Machine-learning estimates for materials that may not exist.

- Ba$_{3}$Ge$_{2}$Se$_{2}$ in Amm2: ML-HSE06 estimated bandgap 1.26 eV
- V$_{2}$Ni$_{2}$F$_{13}$ in Pmn2$_{1}$: ML-r²SCAN+U effective mass of a hole (m*$_{h}$) 26.1 mₑ
- amorphous Te68Lu32 oxide: ML-r²SCAN (remark: a learned potential made the glass) zero-frequency dielectric constant 15.8
- Mn$_{3}$CsO (130) in Cmcm: ML-RPBE OH adsorption energy (RPBE) -1.11 eV
- Mg2InAsS2 in P63mc: ML-r²SCAN+rVV10 formation energy -1.11 eV atom⁻¹
- amorphous boron silicon sodium oxide (B$_{0.59}$Si$_{0.37}$Na$_{0.04}$O$_{1.645}$): ML-r²SCAN (remark: a learned potential made the glass) zero-frequency dielectric constant 3.81
- MgCo2SbO6 in R3: ML-HSE06 estimated bandgap 3.77 eV
- cubic Ir(110)/tetragonal AgAlSe$_{2}$(101) Schottky contact: ML-r²SCAN+rVV10 with HSE06 band edges (remark: this method failed a lab check) electron Schottky barrier 1.14 eV
- TiTaMn6 in Pmm2: ML-r²SCAN estimated bandgap 0.00 eV
- amorphous Si57La34Ta9 oxide: ML-r²SCAN (remark: a learned potential made the glass) estimated electronic gap counting tail states 4.37 eV
- Ba$_{2}$InSbO$_{6}$ in Fm$\bar{3}$m, Mg replacing In: ML-r²SCAN with HSE06 band edges (remark: further charges may be stable) transition level ε(1-/0) measured from the VBM 0.65 eV
- Co(0001) deposited on Al-terminated Ti$_{2}$AlC(0001): ML-r²SCAN+rVV10 (remark: this method failed a lab check) separation work 3.84 J m⁻²
- magnesium molybdate in C2/c: ML-r²SCAN+rVV10 effective mass of electrons 3.0 mₑ
- monoclinic ZrS$_{3}$(001) deposited on trigonal Ge$_{2}$As$_{2}$Te$_{5}$(0001): ML-r²SCAN+rVV10 with HSE06 band edges VBM of ZrS$_{3}$ relative to Ge$_{2}$As$_{2}$Te$_{5}$ -1.78 eV
- lithium nickel oxide in C2/m, for T = 300 K: ML-r²SCAN+U monoisotopic lattice thermal conductivity 14.9 W m-1 K-1
- Sn/Ga$_{2}$AsP(001): ML-r²SCAN interface energy per unit area 0.50 J m⁻²
- crystalline CrTa deposited on a-Al$_{2}$O$_{3}$: ML-r²SCAN (remark: a learned potential made the glass) rigid work of separation 3.29 J m⁻²
- BaMo$_{2}$(PO$_{4}$)$_{3}$ in R$\bar{3}$c: ML-r²SCAN bulk elastic modulus 105 GPa
- Rb$_{2}$UNpO$_{6}$ in P1: ML-r²SCAN+rVV10 effective mass of electrons 7.4 mₑ
- Ag$_{2}$InAlTe$_{2}$Se$_{2}$ in C2: ML-r²SCAN+rVV10 estimated bandgap 0.93 eV
- HfGe2Si in I-42d, (102) surface: ML-PBEsol surface energy per unit area 1.07 J m⁻²
- Hg$_{2}$GeTe$_{4}$ (001) in P2$_{1}$2$_{1}$2$_{1}$, from the bulk band edges: ML-r²SCAN+rVV10 ionization potential (IP) 5.06 eV
- Hf3MnN in Cmcm: ML-r²SCAN direction-averaged coefficient of linear thermal expansion (CLTE) at room temperature 7.8 ppm/°C
- HfSc$_{4}$Al$_{2}$Pd$_{2}$Ru$_{3}$ in R$\bar{3}$m: ML-r²SCAN ω$_{p}$ 3.57 eV
- Tl3Hg2BiS4I2 in Pnma: ML-r²SCAN+rVV10 effective mass of electrons 0.44 mₑ
- SrPd$_{2}$ in Fd$\bar{3}$m: ML-r²SCAN (remark: without LO-TO splitting) ω$_{max}$(Γ) 201 cm-1
- AgCu2AsS4 in I-42m, As on Cu's site, in the growth that favours it most: ML-r²SCAN with HSE06 band edges (remark: further charges may be stable) midgap formation energy 2.03 eV
- CdGaPS in R3m, In replacing Cd: ML-r²SCAN with HSE06 band edges (remark: further charges may be stable) transition level ε(0/1+) measured from the VBM 2.12 eV
- AgAlO2 in R-3m, Si on Al's site: ML-DD-RSH-CAM (remark: further charges may be stable) transition level ε(0/1+) measured from the VBM 3.42 eV
- Ga$_{4}$SiO$_{8}$ in C2/m: ML-r²SCAN optical dielectric constant 3.50
- copper containing dissolved scandium at 750 kelvin: ML-r²SCAN GB segregation free energy -0.79 eV
- BaYMg$_{2}$Ga$_{2}$ in P$\bar{3}$m1: ML-r²SCAN ω$_{p}$ 3.01 eV